Estimates for ideal, clean interfaces

1. C2/m Ni3Sn4(001) on P-6m2 MoP(0001): estimated r2SCAN+rVV10 separation work 3.95 J/m^2
2. hexagonal osmium(0001)/rhombohedral Sr3P2O8(01-12) interface: estimated r2SCAN+rVV10 (remark: this method failed a lab check: work of separation) separation work 0.93 J/m^2
3. Fm-3m LuS(100) on I41/a SrWO4(001): estimated r2SCAN+rVV10 (remark: this method failed a lab check: work of separation) separation work 1.38 J/m^2
4. palladium(111) on rock salt-type potassium bromide (110): estimated r2SCAN+rVV10 (remark: this method failed a lab check: a work of adhesion's change between two substrates) ideal work of separation (W_sep) 0.63 J/m^2
5. orthorhombic lanthanum lutetium oxide (001)/cubic cesium bromide (110) interface: estimated r2SCAN+rVV10 separation work 0.71 J/m^2
6. monoclinic tin niobate (100)/trigonal BaMg2Sb2(0001) interface: estimated r2SCAN+rVV10 separation work 0.54 J/m^2
7. orthorhombic BiTi8O7(010)/orthorhombic vanadium monoboride (010) interface: estimated r2SCAN+rVV10 separation work 3.79 J/m^2
8. hexagonal molybdenum phosphide (0001)/tetragonal AlInP2(001) [zincblende (100)] interface: estimated r2SCAN+rVV10 (remark: this method failed a lab check: work of separation) separation work 3.4 J/m^2
9. P63/mmc Cr2AlC(0001) on I4/mmm Na2HgO2(001): estimated r2SCAN+rVV10 (remark: this method failed a lab check: work of separation) separation work 0.64 J/m^2
10. Fm-3m LaH2(111) on I-42d AgGaSe2(110): estimated r2SCAN+rVV10 (remark: this method failed a lab check: work of separation) separation work 1.51 J/m^2
11. orthorhombic Ta5B6(010)/cubic carbon(111) interface: estimated r2SCAN+rVV10 (remark: this method failed a lab check: work of separation) separation work 5.92 J/m^2
12. cubic vanadium(111)/hexagonal BaAg5(0001) interface: estimated r2SCAN+rVV10 separation work 2.69 J/m^2
13. cubic rubidium fluoride (100)/trigonal erbium oxyselenide (0001) interface: estimated r2SCAN+rVV10 separation work 0.37 J/m^2
14. hexagonal ruthenium(10-10)/trigonal IrGe4(0001) interface: estimated r2SCAN+rVV10 separation work 3.79 J/m^2
15. P63/mmc Dy(0001) on Cmce KO(111): estimated r2SCAN+rVV10 (remark: this method failed a lab check: work of separation) separation work 1.16 J/m^2
16. cubic Mo3Ga(100)/cubic strontium sulfide (100) interface: estimated r2SCAN+rVV10 (remark: this method failed a lab check: work of separation) separation work 1.07 J/m^2
17. CoAl(110) on TiN(110) (rock salt structure): estimated r2SCAN+rVV10 (remark: this method has passed no lab check, and failed one on pairs that react) ideal work of separation (W_sep) 3.09 J/m^2
18. hexagonal vanadium aluminum carbide (0001)/cubic strontium chloride (111) interface: estimated r2SCAN+rVV10 (remark: this method failed a lab check: work of separation) separation work 0.88 J/m^2
19. cubic neodymium hexaboride (111)/trigonal tantalum hemicarbide (01-11) interface: estimated r2SCAN+rVV10 separation work 2.84 J/m^2
20. tetragonal molybdenum disilicide (101)/rhombohedral potassium nitrate (11-20) interface: estimated r2SCAN+rVV10 (remark: this method failed a lab check: work of separation) separation work 1.11 J/m^2
21. cubic iridium(111)/orthorhombic ScAlN2(010) [wurtzite (10-10)] interface: estimated r2SCAN+rVV10 (remark: this method failed a lab check: work of separation) separation work 2.58 J/m^2
22. cubic TiRe(111)/cubic HoMg(100) interface: estimated r2SCAN+rVV10 separation work 3.62 J/m^2
23. cubic cesium fluoride (100)/cubic barium zirconate (100) interface: estimated r2SCAN+rVV10 separation work 1.61 J/m^2
24. vanadium(110) on litharge-type lead(II) oxide (001): estimated r2SCAN+rVV10 (remark: this method failed a lab check: a work of adhesion's change between two substrates) ideal work of separation (W_sep) 0.88 J/m^2
25. monoclinic Cu6Sn5(100)/rhombohedral Mo3Te4(11-20) interface: estimated r2SCAN+rVV10 separation work 0.96 J/m^2
26. tungsten(110) (Im-3m)/tetragonal lutetium orthovanadate (100) interface: estimated r2SCAN+rVV10 (remark: this method failed a lab check: work of separation) separation work 1.4 J/m^2
27. Pm-3m LaMg(100) on F-43m BP(100): estimated r2SCAN+rVV10 (remark: this method failed a lab check: work of separation) separation work 3.15 J/m^2
28. P63/mmc V2AlC(10-10) on Ibam Ba2ZnSb2(110): estimated r2SCAN+rVV10 (remark: this method failed a lab check: work of separation) separation work 1.04 J/m^2
29. cubic TiIr3(110)/orthorhombic strontium pyrotantalate (010) interface: estimated r2SCAN+rVV10 (remark: this method failed a lab check: work of separation) separation work 1.62 J/m^2
30. F-43m ZnS(110) on P-3m1 CaMg2N2(0001): estimated r2SCAN+rVV10 separation work 0.78 J/m^2
31. tetragonal diplatinum silicide (100)/orthorhombic Cu2MgSiS4(010) interface: estimated r2SCAN+rVV10 (remark: this method failed a lab check: work of separation) separation work 1.14 J/m^2
32. orthorhombic Nb3B4(001)/cubic silver molybdate (110) interface: estimated r2SCAN+rVV10 (remark: this method failed a lab check: work of separation) separation work 2.8 J/m^2